Machine-learning estimates, not calculations

Ir(110) (Fm-3m) on top of Os(0001) (P63/mmc)
functional: ML-estimated r²SCAN+rVV10
interfacial work of separation: 5.57 J/m2

MoSi2(001) with a Pt(001) overlayer
functional: ML-estimated r²SCAN+rVV10
remark: this method has passed no lab check, and failed one on pairs that react
interfacial work of separation: 5.25 J/m2

GaAs(110) (F-43m) on top of PbI2(0001) (P63mc)
functional: ML-estimated r²SCAN+rVV10
interfacial work of separation: 0.19 J/m2

P63/mmc InSe(0001) on R-3m RbTmO2(0001)
functional: ML-estimated r²SCAN+rVV10
interfacial work of separation: 0.27 J/m2

Al(100) (Fm-3m) on top of Bi12SiO20(100) (I23)
functional: ML-estimated r²SCAN+rVV10
remark: this method failed a lab check: work of separation
interfacial work of separation: 1.79 J/m2

ThOS(001) (P4/nmm) on top of MoS2(0001) (P63/mmc)
functional: ML-estimated r²SCAN+rVV10
interfacial work of separation: 0.3 J/m2

Pnma Nb2C(011) on C2/m BaBiO3(001)
functional: ML-estimated r²SCAN+rVV10
remark: this method failed a lab check: work of separation
interfacial work of separation: 4.09 J/m2

BaPd(111) (Cmcm) on top of PtSi(100) (Pnma)
functional: ML-estimated r²SCAN+rVV10
interfacial work of separation: 2.18 J/m2

Fe2B(001) (I4/mcm) on top of Ti(0001) (P63/mmc)
functional: ML-estimated r²SCAN+rVV10
interfacial work of separation: 5.58 J/m2

ZrO2(101) (P42/nmc) on top of HgCdO2(100) (C2/m)
functional: ML-estimated r²SCAN+rVV10
interfacial work of separation: 1.64 J/m2

Pm-3n V3Ge(111) on I41md NbP(001)
functional: ML-estimated r²SCAN+rVV10
interfacial work of separation: 4.82 J/m2

Co2MnAl(111) (Fm-3m) on top of YbIn(111) (Pm-3m)
functional: ML-estimated r²SCAN+rVV10
interfacial work of separation: 3.05 J/m2

WSi2(110) (I4/mmm) on top of RuO2(100) (P42/mnm)
functional: ML-estimated r²SCAN+rVV10
interfacial work of separation: 2.98 J/m2

TiC(001) with a V(110) overlayer
functional: ML-estimated r²SCAN+rVV10
remark: this method has passed no lab check, and failed one on pairs that react
interfacial work of separation: 4.33 J/m2

Sc2Si2O7(110) with a V(110) overlayer
functional: ML-estimated r²SCAN+rVV10
remark: this method failed a lab check: a work of adhesion's change between two substrates
interfacial work of separation: 1.71 J/m2

P-3m1 Pd3P2S8(0001) on R-3m NaYS2(0001)
functional: ML-estimated r²SCAN+rVV10
interfacial work of separation: 0.26 J/m2